{"compound": "Fe4Co8ZnSi3 (iron cobalt zinc silicide)", "space_group": "R-3m", "method": "ML-r²SCAN", "spin polarisation of current [%]": 100}